Rough figures, taken from calculations and perturbed at random.

The segregation energy from the bulk obtained with approximate r2SCAN (VASP, relaxed) for substitutional B on Si site 10 (5 Ti, 2 Ge and 2 Si neighbors) in the amorphous Ti0.33(Si,Ge)0.67 contact layer on Si0.5Ge0.5 (sample 3) is -0.1 eV.
Next is S_Si at the a-Ti0.50Si0.50/Si contact (sample 11, plane 1, site 3, neighbours: 6 Ti, 2 Si), where approximate r2SCAN (VASP, relaxed) puts the segregation energy from the bulk at -2.81 eV.
Estimated segregation energy from the bulk for the Ga-for-Si substitution in layer 3 of wide a-Ti0.50(Si,Ge)0.50/Si0.5Ge0.5 interface sample 7 (site 1, NN: 3 Ge + 1 Si) (approximate r2SCAN (VASP, relaxed)): about -0.38 eV.
For C_Si at the a-Ni0.50Si0.50/Si contact (sample 3, plane 1, site 3, neighbours: 1 Ni, 3 Si), the segregation energy from the bulk expected from approximate r2SCAN (VASP, relaxed) is about 0.5 eV.
Approximate HSE06 (VASP, unrelaxed) puts the segregation energy from the bulk for the sulfur atom replacing silicon at film site 1, with 2 titanium and 2 silicon neighbours, in wide sample 9 of an amorphous Ti0.50Si0.50 contact to silicon at -1.79 eV.
What does approximate HSE06 with spin–orbit coupling give for the segregation energy from the bulk of Ga substituting for Ge in plane 3 at the interface of amorphous Ti0.33(Si,Ge)0.67 on Si0.5Ge0.5 (site 4, with 1 Ti, 1 Ge and 3 Si neighbors, sample 4)? -0.75 eV.
At the approximate r2SCAN (VASP, unrelaxed) level, the segregation energy from the bulk for Ga for Ge in the film (site 6, with 3 Ti, 1 Ge and 2 Si as neighbours) at a contact of amorphous Ti0.33(Si,Ge)0.67 on Si0.5Ge0.5, sample 3 is -0.63 eV.
Based on approximate r2SCAN (Ansatz, on VASP's structure, k points: 4), the segregation energy from the bulk for a-Ti0.50Si0.50/Si (contact sample 2, dopant: Al_Si, plane 3, site 1, NN: 4 Si) is estimated at -1.05 eV.
The short answer is that the approximate r2SCAN (VASP, relaxed, force limit: 0.01) segregation energy from the bulk for Al_Si at the a-Ti0.50Si0.50/Si contact (sample 4, plane 2, site 4, neighbours: 1 Ti, 4 Si) is -1.0 eV.
